Estimated by a model fitted to DFT

formula & method & remark & work of separation [J/m²] \\
\hline
hexagonal WC (101̄0) with a B2 VTc (110) overlayer & ML-estimated r²SCAN+rVV10 & - & 5.92 \\
tetragonal BaS₃ (101) with a rhombohedral Bi (0001) overlayer & ML-estimated r²SCAN+rVV10 & this method failed a lab check: work of separation & 0.33 \\
orthorhombic antiperovskite Ba₃GeO (010) with a cubic TmAu (100) overlayer & ML-estimated r²SCAN+rVV10 & this method failed a lab check: work of separation & 1.34 \\
cubic TiRu (110) with a hexagonal Cr₂AlC (101̄0) overlayer & ML-estimated r²SCAN+rVV10 & - & 2.88 \\
4H SiC (101̄0) with a Td-WTe₂ (001) overlayer & ML-estimated r²SCAN+rVV10 & this method failed a lab check: work of separation & 0.53 \\
P-6m2 WN(10-10) on Pm-3m LaPd3(100) & ML-estimated r²SCAN+rVV10 & - & 2.56 \\
cubic MgS (100) with an orthorhombic MoP₂ (010) overlayer & ML-estimated r²SCAN+rVV10 & this method failed a lab check: work of separation & 0.4 \\
monoclinic CuAl (101̄) with an orthorhombic Pd₂B (101) overlayer & ML-estimated r²SCAN+rVV10 & - & 2.99 \\
Pm-3m VTc(111) on P63/mmc PdTe(0001) & ML-estimated r²SCAN+rVV10 & - & 4.22 \\
Pm-3m Cu3Au(111) on I4/mmm NbGa3(001) & ML-estimated r²SCAN+rVV10 & - & 2.8 \\
cubic GeTe (100) with a half-Heusler TmNiSb (110) overlayer & ML-estimated r²SCAN+rVV10 & - & 1.41 \\
trigonal Ge₂Sb₂Te₅ (0001) with a hexagonal SrCuAs (101̄2) overlayer & ML-estimated r²SCAN+rVV10 & - & 0.67 \\
Ga (010)/YB₂ (101̄1) (aluminium diboride type) interface & ML-estimated r²SCAN+rVV10 & this method has passed no lab check, and failed one on pairs that react & 2.42 \\
orthorhombic SiS₂ (100) with a hexagonal FeSn (0001) overlayer & ML-estimated r²SCAN+rVV10 & this method failed a lab check: work of separation & 1.51 \\
Pa-3 MgSe2(100) on I-42d ZnSnSb2(100) & ML-estimated r²SCAN+rVV10 & - & 0.48 \\
W (110)/CaMoO₄ (112) (scheelite type) interface & ML-estimated r²SCAN+rVV10 & this method failed a lab check: a work of adhesion's change between two substrates & 1.31 \\
cubic K₂O (110) with a rhombohedral SrCN₂ (011̄2) overlayer & ML-estimated r²SCAN+rVV10 & - & 0.65 \\
hexagonal LiO (101̄2) with a tetragonal V₅Si₃ (100) overlayer & ML-estimated r²SCAN+rVV10 & this method failed a lab check: work of separation & 6.44 \\
fcc Pd (111) with a cubic RhSi (110) overlayer & ML-estimated r²SCAN+rVV10 & - & 3.87 \\
Fm-3m ThN(111) on P42/mnm RuO2(100) & ML-estimated r²SCAN+rVV10 & - & 6.24 \\
tetragonal Pd₄Se (001) with a bcc Cr (100) overlayer & ML-estimated r²SCAN+rVV10 & - & 4.01 \\
Fd-3m ZrW2(110) on Pnma GdGaO3(100) & ML-estimated r²SCAN+rVV10 & this method failed a lab check: work of separation & 2.99 \\
rhombohedral CdCN₂ (011̄2) with a rhombohedral La₄Ti₃O₁₂ (101̄4) overlayer & ML-estimated r²SCAN+rVV10 & - & 0.71 \\
P31c Si3N4(10-10) on Pnma GdScO3(100) & ML-estimated r²SCAN+rVV10 & - & 3.26 \\
P-6m2 MoC(11-20) on Pnma Ir2Si(010) & ML-estimated r²SCAN+rVV10 & - & 4.21 \\
wurtz-stannite Cu₂MgSiS₄ (010) with an orthorhombic PbCl₂ (001) overlayer & ML-estimated r²SCAN+rVV10 & - & 0.31 \\
SnSe (111) [Cmcm] with a post-perovskite CaPtO₃ (010) overlayer & ML-estimated r²SCAN+rVV10 & - & 1.52 \\
Im-3m Nb(100) on Fddd BaAu2P4(001) & ML-estimated r²SCAN+rVV10 & this method failed a lab check: work of separation & 4.49 \\
cubic V₃Sn (100) with a hexagonal Nb₃Te₄ (101̄0) overlayer & ML-estimated r²SCAN+rVV10 & - & 2.1 \\
tetragonal Ir₃Si (101) with an α-Ti₃SiC₂ (0001) overlayer & ML-estimated r²SCAN+rVV10 & - & 6.18 \\
orthorhombic InBr (010) with a hexagonal Ti₂GaC (101̄0) overlayer & ML-estimated r²SCAN+rVV10 & this method failed a lab check: work of separation & 0.96 \\
Cmcm YGe3(010) on R3m ZrCl2(0001) & ML-estimated r²SCAN+rVV10 & this method failed a lab check: work of separation & 0.63 \\